At the ML-r2SCAN+U level, a (121)-oriented surface of neodymium gold oxide NdAuO₃ (space group Pnma, no. 62) (remark: 4f levels left out) shows an E_vac − E_VBM of 5.99 eV.

At the ML-r2SCAN+rVV10 level, a (100)-oriented surface of KLiYTlBr₆ (space group P2₁/c, no. 14) shows an E_vac − E_VBM of 6.85 eV.

According to ML-DFT (r2SCAN), a (011̄2)-oriented surface of strontium niobium tungsten oxide Sr₂Nb₂W₃O₁₃ (space group P3₁21, no. 152) has an E_vac − E_VBM of 4.42 eV.

At the ML-DFT (r2SCAN) level, a (001)-oriented surface of Cs₅Li₃AlClO₅ (space group I4̄2m, no. 121) shows an E_vac − E_VBM of 2.19 eV.

At the ML-DFT (r2SCAN) level, a (022̄1)-oriented surface of Ge₈O₃N₉ (space group R3̄, no. 148) shows an E_vac − E_VBM of 6.06 eV.

At the ML-DFT (r2SCAN) level, the (10-12) surface of ScAl2F9 (space group P-3m1) shows an E_vac − E_VBM of 9.82 eV.

At the ML-DFT (r2SCAN) level, a (100)-oriented surface of Y₃Ge₆N₁₁ (space group P4bm, no. 100) shows an E_vac − E_VBM of 4.73 eV.

At the ML-DFT (r2SCAN) level, a (22̄1)-oriented surface of magnesium iron selenide Mg₁₁Fe₂Se₁₄ (space group P1̄, no. 2) shows an E_vac − E_VBM of 5.46 eV.